Estimated by a model fitted to DFT

crystal	theory	remark	interfacial work of separation [J m⁻²]
film of HfC(100) on Bi12GeO20(100)	ML-r2SCAN+rVV10	this method failed a lab check: work of separation	1.69
film of BaAgP(10-10) on GeS(100)	ML-r2SCAN+rVV10	-	0.6
Fddd TiGe2(111) on Fm-3m RbCl(110)	ML-r2SCAN+rVV10	this method failed a lab check: work of separation	0.26
film of Ge(100) on MgAl2Se4(0001)	ML-r2SCAN+rVV10	-	0.26
film of Ca2V2O7(101) on AgScO2(01-12)	ML-r2SCAN+rVV10	-	0.71
Pm-3m ThTe(110) on F-43m AlAs(110)	ML-r2SCAN+rVV10	this method failed a lab check: work of separation	1.41
film of Tb(0001) on ZrIr3(111)	ML-r2SCAN+rVV10	-	4.14
film of Ti5Si3(0001) on K2S3(110)	ML-r2SCAN+rVV10	this method failed a lab check: work of separation	3
P6/mmm BaAg5(11-21) on P6/mmm YCo5(10-10)	ML-r2SCAN+rVV10	-	2.46
film of BaMoO3(110) on InGaP2(112) [zincblende (110)]	ML-r2SCAN+rVV10	this method failed a lab check: work of separation	1.21
film of Mo3Ga(100) on ScN(100)	ML-r2SCAN+rVV10	this method failed a lab check: work of separation	2.11
CuPd(110) on SrF2(111)	ML-r2SCAN+rVV10	this method failed a lab check: a work of adhesion's change between two substrates	0.58
film of ScSe(100) on Bi(0001)	ML-r2SCAN+rVV10	-	0.62
film of Na2HgO2(110) on La2SiO5(010)	ML-r2SCAN+rVV10	-	0.96
P-6m2 TaN(11-20) on Pnma TiSi(110)	ML-r2SCAN+rVV10	-	3.25
film of Zr(0001) on SrF2(110)	ML-r2SCAN+rVV10	this method failed a lab check: work of separation	0.85
P63/mmc NiSb(0001) on P63/mmc Zr(10-11)	ML-r2SCAN+rVV10	-	4.1
Fm-3m CdO(100) on P63/mmc WS2(0001)	ML-r2SCAN+rVV10	-	0.48
film of V3Sb(110) on Co2MnGe(110)	ML-r2SCAN+rVV10	-	5.12
film of RuAl(100) on Sr2NI(0001)	ML-r2SCAN+rVV10	this method failed a lab check: work of separation	0.9
film of ScPd3(111) on Cu2HgGeS4(103)	ML-r2SCAN+rVV10	this method failed a lab check: work of separation	1.78
film of Y2C(0001) on Ta6S(10-1)	ML-r2SCAN+rVV10	-	2.36
film of Hf5Te4(110) on Ra(110)	ML-r2SCAN+rVV10	-	0.83
Ni(001) on WB(112)	ML-r2SCAN+rVV10	this method has passed no lab check, and failed one on pairs that react	4.72
film of NbPd3(101) on Ta2Se(001)	ML-r2SCAN+rVV10	-	1.87
P4/mmm BaNb4O6(100) on C2/m CuAl(001)	ML-r2SCAN+rVV10	-	2.35
film of hexagonal YSi2(10-10) on Ir(100)	ML-r2SCAN+rVV10	-	4.99
Rh(001) on Li2SiO3(100)	ML-r2SCAN+rVV10	this method failed a lab check: a work of adhesion's change between two substrates	0.75
film of TaB2(10-11) on CoGe(001)	ML-r2SCAN+rVV10	-	3.55
film of GdNbO4(010) on SnTe(100)	ML-r2SCAN+rVV10	-	0.3
film of GaP(110) on DyNiSb(110)	ML-r2SCAN+rVV10	-	1.42
film of monoclinic MoTe2(001) on Fe3Al2Si3(001)	ML-r2SCAN+rVV10	this method failed a lab check: work of separation	1.18